Predictions of a model fitted to DFT for possibly hypothetical materials:

Task: estimate the ML-r2SCAN result for Cd2BeO3 [Pmc2_1, orthorhombic].
Answer: predicted band gap 0.93 eV

Q: What does ML-r2SCAN give for double perovskite Sr2ErNbO6 (remark: 4f levels left out)?
A: The predicted band gap is 3.79 eV.

Q: What does ML-r2SCAN give for Mo2BrF5 [Pbam, orthorhombic]?
A: The predicted band gap is 1.94 eV.

Q: What does ML-TASK give for Ca2PtN2 [I4/mmm, tetragonal]?
A: The predicted band gap is 0.48 eV.